an ML model of a dielectric-dependent hybrid + SOC predicts that Sr0.5Pb0.5HfO3/BiInSe3 on BaZr0.75Hf0.25O3(001) (remark: this method failed a lab check) has an E_v(first layer) - E_v(second layer) of 0.03 eV.
an ML model of a dielectric-dependent hybrid + SOC predicts that β-Al1.5Ga0.5O3/β-In0.25Ga1.75O3 on β-Al0.5In0.25Ga1.25O3(−201) (remark: this method failed a lab check) has an E_v(first layer) - E_v(second layer) of -0.46 eV.
an ML model of a dielectric-dependent hybrid + SOC gives the Pb0.5Sr0.5SnO3–YLuO3 heterointerface, pseudomorphic on Sr0.5Pb0.5Zr0.25Ti0.75O3(001) (remark: this method failed a lab check) an E_v(first layer) - E_v(second layer) of -0.05 eV.
an ML model of a dielectric-dependent hybrid + SOC gives the NaNb0.25Ta0.75O3–NaSb0.5Ta0.5O3 heterointerface, pseudomorphic on BaSn0.25Ti0.75O3(001) (remark: this method failed a lab check) an E_v(first layer) - E_v(second layer) of 0.40 eV.
an ML model of a dielectric-dependent hybrid + SOC predicts that the β-Al0.75In0.5Ga0.75O3–β-Al0.25In0.5Ga1.25O3 heterointerface, pseudomorphic on β-In0.5Ga1.5O3(010) (remark: this method failed a lab check) has an E_v(first layer) - E_v(second layer) of -0.10 eV.
an ML model of a dielectric-dependent hybrid + SOC predicts that the β-Al1.25In0.25Ga0.5O3–β-Al0.5In0.25Ga1.25O3 heterointerface, pseudomorphic on β-Ga2O3(001) (remark: this method failed a lab check) has an E_v(first layer) - E_v(second layer) of -0.28 eV.
an ML model of a dielectric-dependent hybrid + SOC predicts that K0.5Na0.5TaO3/BiScO3 on Ba0.5Pb0.5Hf0.5Ti0.5O3(001) (remark: this method failed a lab check) has an E_v(first layer) - E_v(second layer) of -0.67 eV.
an ML model of a dielectric-dependent hybrid + SOC gives the Sr0.5Ba0.5HfO3–potassium niobate heterointerface, pseudomorphic on SrSnO3(001) (remark: this method failed a lab check) an E_v(first layer) - E_v(second layer) of -0.49 eV.
an ML model of a dielectric-dependent hybrid + SOC predicts that the lanthanum aluminate–La0.5Y0.5Ga0.25Sc0.75O3 heterointerface, pseudomorphic on YScS3(001) (remark: this method failed a lab check) has an E_v(first layer) - E_v(second layer) of 0.01 eV.
an ML model of a dielectric-dependent hybrid + SOC gives PbHf0.75Ti0.25O3/PbSnO3 on Ca0.5Pb0.5HfO3(001) (remark: this method failed a lab check) an E_v(first layer) - E_v(second layer) of 0.33 eV.
an ML model of a dielectric-dependent hybrid + SOC gives the barium titanate–KNb0.5Ta0.5O3 heterointerface, pseudomorphic on PrScO3(001) (remark: this method failed a lab check) an E_v(first layer) - E_v(second layer) of 0.22 eV.
an ML model of a dielectric-dependent hybrid + SOC predicts that the lead titanate–BiGa0.5Al0.5O3 heterointerface, pseudomorphic on Sr0.5Pb0.5Zr0.25Ti0.75O3(001) (remark: this method failed a lab check) has an E_v(first layer) - E_v(second layer) of 0.36 eV.
an ML model of a dielectric-dependent hybrid + SOC gives Ba0.5Pb0.5TiO3/SrHf0.25Ti0.75O3 on CaTiO3(001) (remark: this method failed a lab check) an E_v(first layer) - E_v(second layer) of 1.31 eV.
an ML model of a dielectric-dependent hybrid + SOC gives the lead metastannate–LaY0.5Ga0.5O3 heterointerface, pseudomorphic on SrTiO3(001) (remark: this method failed a lab check) an E_v(first layer) - E_v(second layer) of 0.69 eV.
an ML model of a dielectric-dependent hybrid + SOC gives the Ca0.5Ba0.5HfO3–lanthanum aluminate heterointerface, pseudomorphic on NdGaO3(001) (remark: this method failed a lab check) an E_v(first layer) - E_v(second layer) of -0.35 eV.
an ML model of a dielectric-dependent hybrid + SOC gives the β-Ga1.5In0.5O3–β-Al1.25In0.5Ga0.25O3 heterointerface, pseudomorphic on β-Ga2O3(010) (remark: this method failed a lab check) an E_v(first layer) - E_v(second layer) of 0.18 eV.